Machine-learning estimates, not calculations

At the ML-estimated r2SCAN+rVV10 level, Pm-3m ZrRh3(110) on a Fm-3m aluminum(110) substrate shows a work of separation of 5.88 J/m².
According to ML-estimated r2SCAN+rVV10, Im-3m Cr(110) on F-43m InAs(100) (remark: this method failed a lab check: work of separation) has a work of separation of 2.27 J/m².
According to ML-estimated r2SCAN+rVV10, Cmcm YGe3(021) on F-43m ZnSe(110) (remark: this method failed a lab check: work of separation) has a work of separation of 0.84 J/m².
At the ML-estimated r2SCAN+rVV10 level, R-3 Pd20Te7(01-12) on Pm-3m BaMoO3(100) shows a work of separation of 1.49 J/m².
At the ML-estimated r2SCAN+rVV10 level, Pm-3m YPd3(100) on a P4/nmm barium hydride iodide (001) substrate (remark: this method failed a lab check: work of separation) shows a work of separation of 0.88 J/m².
At the ML-estimated r2SCAN+rVV10 level, P6/mmm BaAg5(11-21) on a Pna21 cadmium diphosphide (010) substrate (remark: this method failed a lab check: work of separation) shows a work of separation of 1.27 J/m².
At the ML-estimated r2SCAN+rVV10 level, I-42d cadmium silicon arsenide (101) on a Pca21 PtGeSe(010) substrate shows a work of separation of 0.55 J/m².
At the ML-estimated r2SCAN+rVV10 level, P63/mmc MgMoN2(0001) on a Fd-3m carbon(111) substrate shows a work of separation of 2.76 J/m².